Approximate values: calculated results with some random noise added.

The approximate r2SCAN+rVV10 with HSE06 band edges functional places the conduction band step from AlP to Y2GeO5 for the Y2GeO5(20-1)/AlP(110) interface at 0.9 eV.
If approximate r2SCAN meta-GGA is used for migration of the Ga_Al–V_Al pair in AlN (q = -3), the resulting peak energy of the highest guest-atom jump is 2.1 eV.
Going by approximate HSE06+SOC, the segregation energy ΔE_seg vs. bulk for the S_Si defect at film site 1 of Si/a-Ti0.50Si0.50 interface sample 1 (coordination environment: 4 Ti, 1 Si) should be -2.9 eV.
Density functional theory with approximate r2SCAN (Ansatz, mesh ang: 32) puts the segregation energy per defect for the Si-doped Co Σ27(115) grain boundary (compact substitutional site) at about -0.39 eV.
We report the approximate r2SCAN meta-GGA upper bound on the 3D migration barrier for Ca migration by the interstitial mechanism in SiC (P63mc, 4H, charge +2) as 2.67 eV.
The segregation energy per defect obtained with approximate r2SCAN meta-GGA for a Σ5(210) grain boundary in Rh with P at interstitial site 1 and a vacancy at the loose site is -1.3 eV.
Going by approximate HSE06 hybrid DFT, the acceptor ionization energy (0/−1) for the (Sn_Si–F_O) defect complex in α-quartz SiO2 (remark: the host may rearrange around F_O–Sn_Si(-1)) should be about 4.40 eV.
The table lists the approximate r2SCAN meta-GGA migration energy barrier along the [0 1 0] direction for Hf migration by the interstitial mechanism in InGaZnO4 (P2/m, ordered crystalline, charge +4) (remark: In r2SCAN a form with the displaced host atom further from the guest, or the host further rearranged, lies up to 0.9 eV below the lowest compact form) as about 1.9 eV.
Density functional theory with approximate HSE06 hybrid DFT puts the E_b (positive if bound) for neutral defects for La on Zr's site next to P on Si's site in ZrSiO4 (I41/amd) at 6.08 eV.
The approximate r2SCAN meta-GGA data give the free energy of grain boundary segregation for the Ir(S) alloy at 650 K as -1.49 eV.
The E_b (positive if bound) for Hf_Al′′ + Hf_Al′ -> (Hf_Al–Hf_Al)′′′ obtained with approximate PBE0 for the (Hf_Al–Hf_Al) defect complex in sapphire (Al2O3) (remark: some electrons of Hf_Al–Hf_Al(-3) may be the host's own; some electrons of Hf_Al(-2) may be the host's own) is about 2.02 eV.
If you need the conduction band step from HfS3 to phosphorene for a vertical phosphorene/HfS3 heterostructure of monolayers, approximate r2SCAN+rVV10 with HSE06 band edges gives 0.91 eV.
For the impurity segregation energy (interface minus bulk GaAs) for Ge incorporated on Al or Ga sites at the Al0.5Ga0.5As/GaAs(001) heterojunction interface (1.56×10¹⁴ atoms/cm²), the approximate HSE06 hybrid DFT value is about -0.10 eV.
At the approximate HSE06 (VASP, unrelaxed) level, the segregation energy ΔE_seg vs. bulk for P for Si in plane 1 (site 6, with 4 Ti and 3 Si as neighbours) at a contact of amorphous Ti0.50Si0.50 on Si, wide sample 4 is -0.79 eV.
In this work, the E_b (positive if bound) for p-type limit, E_F = E_v for the (V_In–Zn_In) defect complex in InP (remark: Zn_In–v_In(0) can rearrange into a lower defect; the host may rearrange around Zn_In–v_In(0); Zn_In–v_In can rearrange into a lower defect; v_In(0) can rearrange into a lower defect; the host may rearrange around v_In(0); v_In can rearrange into a lower defect) at the approximate HSE06 hybrid DFT level is 2.13 eV.
The table lists the approximate HSE06 hybrid DFT migration energy barrier along the [0 1 0] direction for migration of the N_O–V_O pair in HfSiO4 (#141, zircon-type, q = -1) (remark: At the highest saddle the closed shell isn't the lowest electronic state) as about 4.21 eV.
